Formula	Method	Remark	Hole barrier from the first layer into the second [eV]
interface of Ga$_{0.625}$In$_{0.375}$As with Al$_{0.25}$Ga$_{0.75}$As$_{0.625}$P$_{0.375}$ grown on GaAs(001)	ML-HSE06 + SOC	this method failed a lab check	0.40